Machine-learning estimates, not calculations

{"formula": "bixbyite In₂O₃", "case": "Si(O)–Te(O) pair", "xc": "surrogate HSE06", "remark": "shallow levels aren't counted", "transition level above valence band (+6/+4) [eV]": 0.99}
{"formula": "rutile SnO₂", "case": "Si(Sn)–v(Sn) pair", "xc": "estimated HSE06", "binding energy (positive if they attract) (Si_Sn(0) + v_Sn(-4) → Si_Sn–v_Sn(-4)) [eV]": 0.82}